Surrogate-model predictions

According to ML-HSE, the Sr_Ga–Si_As complex in GaAs has an E_b (positive = bound) for neutral pair from neutral constituents of 0.67 eV.
At the ML-HSE level, the N_i–N_O complex in hexagonal La2O3 shows an E_b (positive = bound) for N_O^-1 + N_i^-1 ⇌ (N_O-N_i)^-2 of 0 eV.